Machine-learning estimates (not first-principles results):

ML-r2SCAN meta-GGA run on cesium azide (CsN₃) (space group I4/mcm) finished: phonon cutoff frequency = 2114 1/cm
ML-r²SCAN+rVV10 run on Rb2Pt(OH)6 (space group P-3) finished: phonon cutoff frequency = 3528 1/cm
ML-r²SCAN+rVV10 run on Tl₂TcCl₆ (space group Fm3̄m) finished: phonon cutoff frequency = 349 1/cm
ML-r2SCAN meta-GGA run on ScNiBi (space group Pnma) finished: phonon cutoff frequency = 233 1/cm
ML-r2SCAN meta-GGA run on Ti₅Pb₃ (space group P6₃/mcm) finished: phonon cutoff frequency = 279 1/cm
ML-r²SCAN+rVV10 run on SrC₂O₂N₂H₆I₂ (space group P1̄) finished: phonon cutoff frequency = 3693 1/cm
ML-r2SCAN meta-GGA run on AlY₃S₆ (space group C2) finished: phonon cutoff frequency = 469 1/cm
ML-r2SCAN meta-GGA run on La4Al2O9 (space group P21/c) finished: phonon cutoff frequency = 885 1/cm
ML-r2SCAN meta-GGA run on N₂RuB₂ (space group P4/mnc) finished: phonon cutoff frequency = 1372 1/cm
ML-r2SCAN meta-GGA run on Cu2TiO3 (space group Pccm) finished: phonon cutoff frequency = 823 1/cm
ML-r2SCAN meta-GGA run on YOs₂ (space group P6₃/mmc) finished: phonon cutoff frequency = 217 1/cm
ML-r2SCAN meta-GGA run on Zn₆Cu₁₆Si₇ (space group Fm3̄m) finished: phonon cutoff frequency = 402 1/cm
ML-r²SCAN+rVV10 run on ZrSiSeS₃ (space group Pmn2₁) finished: phonon cutoff frequency = 582 1/cm
ML-r2SCAN meta-GGA run on CaMgCdP₂ (space group P3m1) finished: phonon cutoff frequency = 372 1/cm
ML-r2SCAN meta-GGA run on AlGaF4 (space group I4/m) finished: phonon cutoff frequency = 720 1/cm
ML-r2SCAN meta-GGA run on Zn₂HfF₈ (space group C2/m) finished: phonon cutoff frequency = 639 1/cm
ML-r²SCAN+rVV10 run on Ca₄Y₄In₃BiS₁₆ (space group P2₁/m) finished: phonon cutoff frequency = 378 1/cm
ML-r2SCAN meta-GGA run on Ba₆ZnGa₂Rh (space group P2₁) finished: phonon cutoff frequency = 173 1/cm
ML-r2SCAN meta-GGA run on La4Gd2O9 (space group P21/c) finished: phonon cutoff frequency = 618 1/cm
ML-r²SCAN+U run on BaCuLaF₇ (space group Cc) finished: phonon cutoff frequency = 526 1/cm
ML-r²SCAN+rVV10 run on LiGaSe2 (space group P-4m2) finished: phonon cutoff frequency = 425 1/cm
ML-r²SCAN+rVV10 run on AgSc₅Te₈ (space group F4̄3m) finished: phonon cutoff frequency = 263 1/cm
ML-r²SCAN+U run on cobalt tantalate (CoTa₂O₆) (space group Pbcn) finished: phonon cutoff frequency = 887 1/cm
ML-r²SCAN+U run on Mg₂ScTaO₆ (space group P2₁/c) finished: phonon cutoff frequency = 828 1/cm